compound & space group & system & functional & average electron effective mass [m_e] \\
\hline
ordered CaHf$_{0.75}$Zr$_{0.5}$Ti$_{0.75}$MgO$_{6}$ & #14 & - & ML-DFT-r2SCAN & 2.67 \\
Cs5US5 & C2/m & - & ML-DFT-r2SCAN & 7.1 \\
CsKMoS$_{4}$ & #11 & - & ML-r2SCAN+rVV10 & 1.64 \\
CaPTe & #14 & - & ML-r2SCAN+rVV10 & 0.55 \\
K2Rb4AlGaCl12 & Fm-3m & - & ML-r2SCAN+rVV10 & 0.60 \\
ordered K$_{0.5}$Li$_{0.5}$C & #59 & - & ML-DFT-r2SCAN & 1.06 \\
C$_{10}$H$_{10}$Sr$_{2}$O$_{8}$S$_{2}$ & #14 & - & ML-r2SCAN+rVV10 & 4.6 \\
C$_{10}$H$_{18}$N$_{4}$O$_{4}$S$_{3}$ & #2 & - & ML-r2SCAN+rVV10 & 7.1 \\
SrAg$_{2}$Se$_{2}$ & #70 & - & ML-DFT-r2SCAN & 0.185 \\
Zn2InPSe2 & P3m1 & - & ML-r2SCAN+rVV10 & 0.119 \\
Rb$_{3}$BiHo$_{2}$Se$_{6}$ & #12 & - & ML-r2SCAN+rVV10 & 0.76 \\
BaY2MnS5 & I4/mcm & - & ML-r2SCAN+rVV10 & 0.58 \\
SrZrN$_{2}$ & #166 & - & ML-HSE06 with spin-orbit coupling where it matters, over all directions & 0.29 \\
Cs3RbCl4 & Cmmm & - & ML-r2SCAN+rVV10 & 0.43 \\
KSbSe$_{2}$ & #8 & - & ML-r2SCAN+rVV10 & 0.33 \\
Ta$_{3}$Tl$_{3}$CoBr$_{12}$O$_{5}$ & #5 & - & ML-r2SCAN+U+rVV10 & 7.0 \\
InGaTeO$_{6}$ & #150 & - & ML-r2SCAN+rVV10 & 0.263 \\
PN$_{3}$H$_{6}$F$_{2}$ & #155 & - & ML-r2SCAN+rVV10 & 0.72 \\
Mg$_{3}$O$_{2}$S & #59 & - & ML-r2SCAN+rVV10 & 0.38 \\
K2CaTa2O7 & I4/mmm & - & ML-DFT-r2SCAN & 0.48 \\
Mg2Zn3TeS4 & P1 & - & ML-r2SCAN+rVV10 & 0.227 \\
K$_{2}$Si$_{2}$Se$_{5}$ & #63 & - & ML-r2SCAN+rVV10 & 0.97 \\
magnesium germanium nitride (MgGeN$_{2}$) & #33 & carriers: electrons & ML-HSE06 with spin-orbit coupling where it matters, over all directions & 0.275 \\
Na2ZnSnO4 & Pc & - & ML-DFT-r2SCAN & 0.37 \\